Surrogate-model predictions for real and hypothetical materials (not simulated directly).

Within ML-r2SCAN+rVV10 with HSE06 band edges, orthorhombic GdScO3 (110) on top of TiO2 (101) [P42/mnm] (remark: 4f levels left out) is found to have a valence band offset Ev(film) − Ev(substrate) of -0.6 eV.
Within ML-r2SCAN+rVV10 with HSE06 band edges, cubic SrTiO3 (100) on top of cubic TiCoSb (100) is found to have a valence band offset Ev(film) − Ev(substrate) of -2.2 eV.
Fm-3m YN(100) on Fdd2 PtF4(110) was studied in ML-r2SCAN+rVV10 with HSE06 band edges, where its valence band offset Ev(film) − Ev(substrate) equals 1.5 eV.
Within ML-r2SCAN+rVV10 with HSE06 band edges, rhombohedral MgAl2Se4 (0001) on top of trigonal La2O3 (0001) is found to have a valence band offset Ev(film) − Ev(substrate) of 0.8 eV.
R-3m CuAlO2(01-12) on I-42d CuGaS2(110) was studied in ML-r2SCAN+rVV10 with HSE06 band edges, where its valence band offset Ev(film) − Ev(substrate) equals -0.6 eV.
Within ML-r2SCAN+rVV10 with HSE06 band edges, R32 Ga7Te10(01-12) on R-3c GaF3(10-14) is found to have a valence band offset Ev(film) − Ev(substrate) of 6.0 eV.
cubic MgIn2S4 (100) on top of tetragonal Ba2ZrO4 (001) was studied in ML-r2SCAN+rVV10 with HSE06 band edges, where its valence band offset Ev(film) − Ev(substrate) equals -0.7 eV.
cubic GaP (110) on top of cubic BaSnO3 (100), fit 2 was studied in ML-r2SCAN+rVV10 with HSE06 band edges, where its valence band offset Ev(film) − Ev(substrate) equals 1.9 eV.
P63cm GdInO3(11-20) on I4/mmm Pr2O2Te(101) was studied in ML-r2SCAN+rVV10 with HSE06 band edges (remark: 4f levels left out), where its valence band offset Ev(film) − Ev(substrate) equals -2.6 eV.
Within ML-r2SCAN+rVV10 with HSE06 band edges, orthorhombic Cu2CdSiSe4 (010) on top of orthorhombic AgCuS (100) is found to have a valence band offset Ev(film) − Ev(substrate) of -0.6 eV.
Within ML-r2SCAN+rVV10 with HSE06 band edges, tetragonal SrAu2O4 (112) on top of AlN (0001) [P63/mmc], fit 2 is found to have a valence band offset Ev(film) − Ev(substrate) of -0.6 eV.
Within ML-r2SCAN+rVV10 with HSE06 band edges, trigonal SnS2 (0001) on top of tetragonal CuInS2 (101) is found to have a valence band offset Ev(film) − Ev(substrate) of -1.3 eV.
Within ML-r2SCAN+rVV10 with HSE06 band edges, hexagonal WS2 (0001) on top of cubic PbS (111) is found to have a valence band offset Ev(film) − Ev(substrate) of -1.1 eV.
trigonal La2O3 (0001) on top of cubic LaAlO3 (110) was studied in ML-r2SCAN+rVV10 with HSE06 band edges, where its valence band offset Ev(film) − Ev(substrate) equals 0.3 eV.
cubic Cu2O (110) on top of tetragonal MnF2 (110) was studied in ML-r2SCAN+rVV10 with HSE06 band edges, where its valence band offset Ev(film) − Ev(substrate) equals 1.7 eV.
Within ML-r2SCAN+rVV10 with HSE06 band edges, R-3c ZnCO3(10-14) on P21/m HfSe3(10-1) is found to have a valence band offset Ev(film) − Ev(substrate) of -3.2 eV.